Machine-learning estimates, not calculations

- cubic InP (space group F-43m), interstitial vanadium atom complexed with arsenic on the indium site: ML-estimated HSE06 (remark: shallow levels aren't counted) transition level ε(1+/0) measured from the VBM 1.26 eV
- β-Si3N4, Y_Si-Li_Si pair: estimated HSE06 complex binding energy (Li_Si^{2-} + Y_Si^{1-} ⇌ (Li_Si–Y_Si)^{3-}, isolated defects minus complex) -0.38 eV
- h-BN (space group P63/mmc), Na_B-Al_B pair: ML-HSE06 complex binding energy (Fermi level in the middle of the gap, isolated defects minus complex) 0.64 eV
- AlAs (space group F-43m), interstitial ruthenium diffusion, zinc-blende, q = +1: estimated r²SCAN migration barrier 0.9 eV
- Ge (space group Fd-3m), H migration by the vacancy mechanism, diamond-cubic, on Ge's site, paired with a vacancy of Ge, charge -1: estimated HSE06 migration barrier 1.47 eV
- monoclinic HfO2, Fe_Hf-C_O pair: ML-HSE06 (remark: shallow levels aren't counted) transition level ε(2+/1+) measured from the VBM 3.1 eV
- IGZO (InGaZnO₄) (space group P2/m), complex formed by a Mn interstitial and B substituting for Zn, atomically ordered alloy: surrogate HSE06 complex binding energy (B_Zn^{1+} + Mn_i^{0} ⇌ (B_Zn–Mn_i)^{1+}, isolated defects minus complex) 0.83 eV
- cubic Y2O3, O_i-W_Y pair: surrogate HSE06 complex binding energy (W_Y^{3+} + O_i^{0} ⇌ (W_Y–O_i)^{3+}, isolated defects minus complex) 0.25 eV
- C (space group Fd-3m), Y_C-Te_C pair: ML-predicted HSE06 (remark: shallow levels aren't counted) transition level ε(1+/0) measured from the VBM 4.12 eV
- HfZrO4 (space group Pc), Ti_Zr-Cd_Zr pair, ordered alloy phase: ML-predicted HSE06 complex binding energy (Cd_Zr^{1+} + Ti_Zr^{1+} ⇌ (Cd_Zr–Ti_Zr)^{2+}, isolated defects minus complex) 0.29 eV
- TiO2 (space group I41/amd), interstitial gallium diffusion, anatase, q = +1: ML-predicted HSE06 migration barrier 0.97 eV
- GaP (space group F-43m), Pd migration by the interstitial mechanism, zinc-blende, charge +2: surrogate r²SCAN migration barrier 0.75 eV
- zinc-blende GaSb (space group F-43m), interstitial F next to interstitial O: ML-HSE06 complex binding energy (F_i^{1-} + O_i^{0} ⇌ (F_i–O_i)^{1-}, isolated defects minus complex) 0.32 eV
- beta-Ga2O3 (space group C2/m), Ge_Ga-C_O pair: surrogate HSE06 complex binding energy (neutral pair from neutral constituents, isolated defects minus complex) 1.39 eV
- diamond cubic Si, substitutional vanadium complexed with substitutional arsenic: surrogate HSE06 complex binding energy (neutral pair from neutral constituents, isolated defects minus complex) 1.06 eV
- zinc-blende GaAs, Mg_Ga-Cu_Ga pair: ML-predicted HSE06 complex binding energy (Cu_Ga^{0} + Mg_Ga^{1-} + h⁺ ⇌ (Cu_Ga–Mg_Ga)^{0}, isolated defects minus complex) 0.16 eV